Estimates, from a fitted model

# ML-estimated elastic constant c11 [GPa]; ML-estimated thermal conductivity κ [W/(m K)]
LiHSO4: 45.7, 1.52
cubic Sc1.03Zr0.1F2.97 (scandium zirconium fluoride) (space group Pm-3m): 203, 5.2
Pb12Cu17S29 (lead copper sulfide): 87, 1.22
tetragonal intermetallic Ta0.97Mo0.03 (space group P-4): 279, 27.1
intermetallic CuCoNi: 243, 111
intermetallic Sn7Mo3: 174, 4.66
intermetallic WNi8: 314, 27.0